Surrogate-model predictions

Crystal	Symmetry	System	Theory	Result
4H-SiC	-	substitutional Be on the C site neighboring substitutional Pd on the C site	surrogate hybrid DFT (HSE06)	binding energy (positive if they attract) (Be_C(-2) + Pd_C(-1) → Be_C–Pd_C(-3)) -0.29 eV
HfO2	P21/c	As migration by the vacancy mechanism, monoclinic, on O's site, paired with a vacancy of O, charge +1	ML-predicted DFT (r2SCAN)	migration barrier 2.93 eV
wurtzite AlN	-	substitutional Ca on the Al site neighboring a N interstitial	estimated hybrid DFT (HSE06)	binding energy (positive if they attract) (Ca_Al(0) + N_i(+2) → Ca_Al–N_i(+2)) 1.77 eV
diamond-cubic Si	Fd-3m	Zr diffusing interstitially, charge state +2	surrogate DFT (r2SCAN)	migration barrier 1.72 eV